Neither calculated nor measured, every value below is a machine-learned model's estimate of what the named method would find. Some random noise has been added.

The ML-HSE06 functional places the association energy (energy released on pairing, with all species neutral) for germanium containing Sb at a site normally held by Ge and one O atom in place of a host Ge atom as nearest neighbours at 1.2 eV.
What does ML-HSE06 give for the interstitial trapping energy of a vacancy with three Sn on neighbouring lattice sites in Ge (Fd-3m) after capturing interstitial Co (remark: all defects neutral)? 2.4 eV.
With the ML-HSE06 functional, the pairwise binding energy for substitutional Cu and the Pd_i defect on neighbouring sites in germanium (remark: all defects neutral) works out to 1.3 eV.
In the case of the Bi_Ge substitutional defect adjacent to the Pd_i defect in germanium, the binding energy (drop in energy from two distant neutral defects to one neutral pair) from ML-HSE06 is 0.11 eV.
